These calculated values have been blurred a little, so none is exact

{"compound": "SiC", "space_group": "F-43m", "system": "interstitial Cl atoms carrying total charge -1, 3C", "method": "approximate r2SCAN", "remark": "At the lowest form or the saddle a carrier is only weakly bound, and spreads over much of the supercell", "long-range migration barrier (in all three dimensions) [eV]": 1.83}
{"compound": "monoclinic HfO2", "system": "C at a site normally held by O paired with one C atom in place of a host O atom at nearest-neighbour distance", "method": "approximate HSE06", "remark": "a level of C_O–C_O may be missing", "complex binding energy, C_O(-1) + C_O(+1) → C_O–C_O(0) [eV]": 5.28}
{"compound": "α-Al2O3", "system": "Mg_Al-Y_Al complex", "method": "approximate HSE06", "pair binding energy at total charge 0 [eV]": 0.42}
{"compound": "diamond (C)", "system": "Al on C's site next to As on C's site", "method": "approximate HSE06", "binding energy (Fermi level at mid-gap) [eV]": -0.65}